Properties predicted by machine learning (not first-principles results)

R-3m RbHoSe2(10-14)/P4/nmm SmSF(001) | ML-r²SCAN+rVV10 | interface dipole potential -0.99 eV
I4/mmm RbAgO(100)/Pnma SnSe(100) | ML-r²SCAN+rVV10 | interface dipole potential -1.61 eV
P63mc CdSe(11-20)/F-43m ScNiBi(110) | ML-r²SCAN+rVV10 | interface dipole potential 0.56 eV
Pnma PtSi(101)/C2/m BaBiO3(10-1) | ML-r²SCAN+rVV10 | interface dipole potential 0.66 eV